## Ba$_4$Si$_2$Pt$_5$Se$_5$S$_8$ in Cm, S-on-Se antisite (SSe), defect formation energy minimized over growth conditions
ML-r2SCAN+rVV10 with HSE06 band edges results
remark: further charges may be stable
defect formation energy at the valence band maximum (q = +1): 0.05 eV

## ordered ZnSe$_{0.25}$S$_{0.75}$ in P-43m, F atom occupying a S lattice site (FS), defect formation energy minimized over growth conditions
ML-r2SCAN with HSE06 band edges results
remark: further charges may be stable
defect formation energy at the valence band maximum (q = +1): -0.52 eV